{"compound": "In2SrBa2O6", "space_group": "I4/mmm, no. 139", "method": "ML-r²SCAN", "absolute infrared intensity of the most intense band [km/mol]": 2023}
{"compound": "CaSr3Se4", "space_group": "Pmn21, no. 31", "method": "ML-r2SCAN+rVV10 and r2SCAN", "absolute infrared intensity of the most intense band [km/mol]": 365}
{"compound": "AgAlBaSe3", "space_group": "Cmcm, no. 63", "method": "ML-r2SCAN+rVV10 and r2SCAN", "absolute infrared intensity of the most intense band [km/mol]": 439}
{"compound": "Pd4TiSc2Sb4", "space_group": "I-42m, no. 121", "method": "ML-r²SCAN", "absolute infrared intensity of the most intense band [km/mol]": 810}
{"compound": "La3RbCs2S6", "space_group": "P63/mmc, no. 194", "method": "ML-r2SCAN+rVV10 and r2SCAN", "absolute infrared intensity of the most intense band [km/mol]": 2100}
{"compound": "HgGeF6", "space_group": "P-1, no. 2", "method": "ML-r²SCAN", "absolute infrared intensity of the most intense band [km/mol]": 501}
{"compound": "Hg2TeO5", "space_group": "C2/c, no. 15", "method": "ML-r²SCAN", "absolute infrared intensity of the most intense band [km/mol]": 999}
{"compound": "Ba2K6Si3Se13", "space_group": "P-3, no. 147", "method": "ML-r2SCAN+rVV10 and r2SCAN", "absolute infrared intensity of the most intense band [km/mol]": 964}
{"compound": "TiSiSe4", "space_group": "Pm, no. 6", "method": "ML-r2SCAN+rVV10 and r2SCAN", "absolute infrared intensity of the most intense band [km/mol]": 732}
{"compound": "Cd2ZnMgTe4", "space_group": "P-4m2, no. 115", "method": "ML-r2SCAN+rVV10 and r2SCAN", "absolute infrared intensity of the most intense band [km/mol]": 404}
{"compound": "ZrSc2O5", "space_group": "Pnma, no. 62", "method": "ML-r²SCAN", "absolute infrared intensity of the most intense band [km/mol]": 1658}
{"compound": "Ba2Mg2Sc2Al2B2O13", "space_group": "P-1", "method": "ML-r²SCAN", "absolute infrared intensity of the most intense band [km/mol]": 1996}
{"compound": "ZrCe2O6", "space_group": "C2/c, no. 15", "method": "ML-r²SCAN", "absolute infrared intensity of the most intense band [km/mol]": 2356}
{"compound": "CsTaP2S7", "space_group": "C2", "method": "ML-r2SCAN and HSE06", "absolute infrared intensity of the most intense band [km/mol]": 1016}
{"compound": "CrScO4F", "space_group": "Pc, no. 7", "method": "ML-r²SCAN", "absolute infrared intensity of the most intense band [km/mol]": 1364}
{"compound": "BeCaK2Sb2", "space_group": "Pmc21, no. 26", "method": "ML-r2SCAN+rVV10 and r2SCAN", "absolute infrared intensity of the most intense band [km/mol]": 409}
{"compound": "In2ZnTeSe3", "space_group": "P1, no. 1", "method": "ML-r2SCAN+rVV10 and r2SCAN", "absolute infrared intensity of the most intense band [km/mol]": 220}
{"compound": "Ba2CaN2", "space_group": "Ibam", "method": "ML-r2SCAN+rVV10 and r2SCAN", "absolute infrared intensity of the most intense band [km/mol]": 1989}
{"compound": "Sr6ScN5", "space_group": "P63/mcm", "method": "ML-r²SCAN", "absolute infrared intensity of the most intense band [km/mol]": 4258}
{"compound": "Mg2NbZn3N3O3", "space_group": "C2/m", "method": "ML-r²SCAN", "absolute infrared intensity of the most intense band [km/mol]": 2535}
{"compound": "KMoO(PO4)Cl", "space_group": "P4/nmm", "method": "ML-r2SCAN+U and HSE06", "absolute infrared intensity of the most intense band [km/mol]": 3745}
{"compound": "BiMnO5Cr", "space_group": "P-1, no. 2", "method": "ML-r2SCAN+U and HSE06", "absolute infrared intensity of the most intense band [km/mol]": 1463}
{"compound": "PaBa2Na3Se6", "space_group": "C2/m, no. 12", "method": "ML-r2SCAN+rVV10 and r2SCAN", "absolute infrared intensity of the most intense band [km/mol]": 622}
{"compound": "Pb2BaF6", "space_group": "Pnma, no. 62", "method": "ML-r2SCAN+U and HSE06", "absolute infrared intensity of the most intense band [km/mol]": 451}
{"compound": "Bi2Ge3Te6", "space_group": "R-3m", "method": "ML-r2SCAN+rVV10 and r2SCAN", "absolute infrared intensity of the most intense band [km/mol]": 6795}
{"compound": "In2TlKI4", "space_group": "P2/m, no. 10", "method": "ML-r2SCAN+rVV10 and HSE06", "absolute infrared intensity of the most intense band [km/mol]": 225}
{"compound": "AlPtRuTa2Sb", "space_group": "R3m, no. 160", "method": "ML-r²SCAN", "absolute infrared intensity of the most intense band [km/mol]": 930}
{"compound": "AgYSrTe2O", "space_group": "Cmcm, no. 63", "method": "ML-r²SCAN", "absolute infrared intensity of the most intense band [km/mol]": 775}
{"compound": "ThCd2Ba2S5", "space_group": "C2/m, no. 12", "method": "ML-r²SCAN", "absolute infrared intensity of the most intense band [km/mol]": 840}
{"compound": "NbMoOF9", "space_group": "P21/c, no. 14", "method": "ML-r2SCAN+rVV10 and r2SCAN", "absolute infrared intensity of the most intense band [km/mol]": 693}
{"compound": "CrAsO3", "space_group": "R3m", "method": "ML-r²SCAN", "absolute infrared intensity of the most intense band [km/mol]": 1548}
{"compound": "Ra2AsH6Pt2Se", "space_group": "P213, no. 198", "method": "ML-r²SCAN", "absolute infrared intensity of the most intense band [km/mol]": 2195}